* Y2Ti4FeP3 (space group P4mm): ML-DFT-r2SCAN (remark: probably metallic, and in good metals electrons carry most of the heat) amorphous limit of the lattice thermal conductivity 1.17 W/(m K)
* C15H13BrO4 (space group P-1, triclinic): ML-r2SCAN+rVV10 shifted to the HSE06 gap optical absorption edge at 1 μm⁻¹ (direct transitions only) 3.78 eV
* TiPd6P (space group P4/mmm, tetragonal): ML-DFT-r2SCAN imaginary part of the interband dielectric function at 1.25 eV 38.2
* Rh(111) on a rock salt-structured TaN(001) substrate: ML-r2SCAN+rVV10 interfacial separation 2.17 Å